Estimated by a model fitted to DFT

When P6/mmm YGa2(10-11) on Cmcm KCuO2(010) is calculated with estimated r2SCAN+rVV10 (remark: this method failed a lab check: work of separation), the work per unit area to separate the interface into two free surfaces is 0.43 J/m². We ran estimated r2SCAN+rVV10 on hexagonal ScB2(10-11) grown on cubic CdF2(110) (remark: this method failed a lab check: work of separation) and found that its work per unit area to separate the interface into two free surfaces is 2.08 J/m². When hexagonal Hf3Al3C5(0001) grown on cubic ZrRh3(111) is calculated with estimated r2SCAN+rVV10, the work per unit area to separate the interface into two free surfaces is 4.34 J/m². When D03 LaMg3(111) grown on cubic TbHg(111) is calculated with estimated r2SCAN+rVV10, the work per unit area to separate the interface into two free surfaces is 2.56 J/m². We ran estimated r2SCAN+rVV10 on hexagonal Zn(0001) grown on SiO2(100) (P41212) (remark: this method failed a lab check: work of separation) and found that its work per unit area to separate the interface into two free surfaces is 1.42 J/m². We ran estimated r2SCAN+rVV10 on tetragonal NiSi3P4(102) grown on monoclinic MgWO4(110) and found that its work per unit area to separate the interface into two free surfaces is 0.84 J/m². When monoclinic Pd5B2(100) grown on HfO2(010) (Pbca) is calculated with estimated r2SCAN+rVV10 (remark: this method failed a lab check: work of separation), the work per unit area to separate the interface into two free surfaces is 1.66 J/m². When hexagonal ZnO(10-10) grown on rhombohedral RbDyO2(10-11) is calculated with estimated r2SCAN+rVV10, the work per unit area to separate the interface into two free surfaces is 0.72 J/m². We ran estimated r2SCAN+rVV10 on orthorhombic Sr2Si(001) grown on orthorhombic MgGeN2(010) and found that its work per unit area to separate the interface into two free surfaces is 1.51 J/m². We ran estimated r2SCAN+rVV10 on Pnma Ir2Si(001) on Cmc21 Rb2S3(100) (remark: this method failed a lab check: work of separation) and found that its work per unit area to separate the interface into two free surfaces is 1.51 J/m². We ran estimated r2SCAN+rVV10 on orthorhombic AlInN2(100) [wurtzite (11-20)] grown on cubic KMgF3(110) and found that its work per unit area to separate the interface into two free surfaces is 1.47 J/m². We ran estimated r2SCAN+rVV10 on tetragonal YSi2(001) grown on orthorhombic SrSnO3(010) (remark: this method failed a lab check: work of separation) and found that its work per unit area to separate the interface into two free surfaces is 2.13 J/m².